ML estimates for materials that may not exist (not calculations):

With ML-r2SCAN with HSE06 band edges, we obtain for the silicon(001)–LaPt₅ interface (remark: this method failed a lab check) a Schottky barrier to the conduction band of 0.62 eV.
Calculations on the barium aluminum antimonide Ba₃AlSb₃ (Cmce) with ML-r2SCAN and r2SCAN+rVV10 yield an electronic contribution to the dielectric constant of 9.4.
Calculations on C2H2N8O3Sr (C2/c) with ML-r2SCAN+rVV10 yield a G of 20.4 GPa.
With ML-DFT-HSE06, we obtain for a missing Au atom in gold chloride AuCl (I4₁/amd) (remark: further charges may be stable) a (0/1-) thermodynamic transition level above the valence band edge of 0.20 eV.
Calculations on Hf(0001) on Ti2N(111) (anti-rutile structure) with ML-r2SCAN+rVV10 (remark: this method failed a lab check) yield an interfacial work of separation of 3.55 J m⁻².
Calculations on the Hf-Ta-W compound HfTa₁₄W (Cmmm) with ML-DFT-r2SCAN yield a predicted band gap of 0.00 eV.
With ML-r2SCAN+rVV10, we obtain for olivine-type Ca₂GeS₄ a G of 19.8 GPa.
With ML-r2SCAN+rVV10, we obtain for the magnesium cadmium zinc telluride MgCdZn₂Te₄ (I4̄2m) a compression modulus of 45.5 GPa.